Estimated by a model fitted to DFT

When an oxygen vacancy adjacent to a substitutional selenium impurity at the oxygen site (V_O–Se_O) in o-hafnium oxide (space group Pca21) is calculated with ML-estimated HSE06 hybrid DFT, the complex binding energy (Se_O⁰ + V_O⁻² ⇌ (Se_O-V_O)⁻², > 0 is attractive) is 0.85 eV.
We ran ML-predicted HSE06 hybrid DFT on lithium at an interstitial site adjacent to a substitutional titanium impurity (Li_i–Ti_Si) in c-silicon and found that its complex binding energy (Fermi level in the middle of the gap, > 0 is attractive) is 0.17 eV.